| Crystal | Symmetry | Method | Remark | Result |
|---|---|---|---|---|
| LiYb2Cl5 | C2/c | ML-r2SCAN+D4 | - | enthalpy of formation -2.53 eV/atom |
| Fr2Pt3AlSi4 | P-4m2 | ML-DFT-r2SCAN | - | estimated bandgap 0.00 eV |
| Al0.1875Ga0.8125As0.875P0.125/ZnS0.3125Se0.5625Te0.125 on GaAs(110) | - | ML-HSE06+SOC | this method failed a lab check | ΔEc (ZnS0.3125Se0.5625Te0.125 relative to Al0.1875Ga0.8125As0.875P0.125) -0.16 eV |
| Cu3Pt6HgGa2 | I4/mmm | ML-DFT-PBEsol | - | estimated bandgap 0.00 eV |